Every entry in this file is a machine-learned estimate of what the listed functional would return, not a calculated or measured result. Some random noise has been added.

Result for interstitial niobium at the boundary between SiGe(100) and a film of Cd (remark: an idealized interface), ML-DFT-r2SCAN level, interfacial dopant segregation energy: about -0.4 eV.
As for the complex formed by fluorine replacing oxygen and a zinc interstitial defect in bromellite (BeO), the pair binding energy for neutral pair from neutral constituents (positive means attraction) with ML-DFT-HSE06 comes out at -0.2 eV.
The ML-DFT-HSE06 number for the E_b (positive = bound) for neutral pair from neutral constituents of B on Hf's site next to Pd on Hf's site in HfO2 (Pca21) is 0.9 eV.
Within the ML-r²SCAN+rVV10 approximation, the relaxed interfacial work of separation for the Tl(0001)/Zr-terminated 211 MAX-type Zr2SnC(0001) stack with aluminum at 13.1 atoms per nm² between the layers (remark: this method has passed no lab check, and failed one on pairs that react) takes the value 1.7 J m⁻².
Using ML-DFT-HSE06, we find that the binding energy of the complex (positive if bound) for neutral pair from neutral constituents for a phosphorus–tellurium defect pair (P_O–Te_O) in corundum (Al₂O₃) is 2.51 eV.
What does ML-DFT-r2SCAN give for the solute segregation energy (energy with the dopant at its preferred interface site less that with it in the semiconductor) of YS on SiGe(100) with one boron atom in an interstitial position at the interface (remark: an idealized interface)? about -2.0 eV.
According to ML-DFT-r2SCAN, the relaxed work of separation (cost per unit area of detaching the film, with the impurity on the more favourable face) for Pd-terminated delafossite-type PdCoO2(0001) coated with Pd(001), with 6.1 atoms of zirconium per square nanometre at the boundary (remark: not checked against measurements) equals 3.4 J m⁻².
With the ML-DFT-HSE06 functional, the interstitial binding energy (relative to the existing neutral cluster and a distant neutral interstitial, positive if bound) for the ZnV cluster in diamond cubic Si (Fd-3m) with the fluorine interstitial attached works out to about 3.00 eV.
Note on a vacancy decorated with two Si and two Zn on adjacent substitutional sites in Ge (germanium) (remark: all defects neutral): total vacancy-dopant binding energy with ML-DFT-HSE06 is 1.93 eV.
Q: What is the ML-DFT-HSE06 binding energy (positive if they attract) (between neutral defects) for C on O's site next to Cu on Ce's site in fluorite CeO2? A: 3.3 eV.
According to ML-DFT-HSE06, the binding energy E_b for neutral pair from neutral constituents (energy cost of separating the pair) for the Ti_{i}–Na_{i} complex in GaAs equals 0.7 eV.
[ML-DFT-HSE06] The binding energy (positive if they attract) (between neutral defects) for a complex of interstitial sulfur and interstitial zinc in zinc-blende SiGe (an ordered alloy) is 0.9 eV.
The entry for Bi incorporated on the N sublattice complexed with a W interstitial in Ga1 N1 records the ML-DFT-HSE06 association energy (> 0 is attractive) for neutral defects as 1.8 eV.
Applied to interstitial C next to interstitial Cr in zinc-blende ZnSe (F-43m), ML-DFT-HSE06 gives the binding energy (positive if they attract) (between neutral defects) as 4.4 eV.
